Estimates for ideal, clean interfaces

crystal	functional	remark	work of separation [J/m²]
orthorhombic ZrSi(001)/tetragonal AgGaSe$_{2}$(101)	surrogate r2SCAN+rVV10	this method failed a lab check: work of separation	1.5